Estimates for ideal, clean interfaces

According to estimated r2SCAN+rVV10, a P6₃/mmc Tc (0001)/I4̄2d AgGaTe₂ (110) stack (remark: this method failed a lab check: work of separation) has an interfacial work of separation of 2.05 J m⁻².
According to estimated r2SCAN+rVV10, P42/mnm MoO2(100) on Cmcm ScSi(111) has an interfacial work of separation of 2.43 J m⁻².
According to estimated r2SCAN+rVV10, an I4/mcm Zr₂Ni (101)/Immm LiC (101) stack (remark: this method failed a lab check: work of separation) has an interfacial work of separation of 1.91 J m⁻².
According to estimated r2SCAN+rVV10, Fm-3m Ir(110) on Fm-3m TbAs(100) has an interfacial work of separation of 3.21 J m⁻².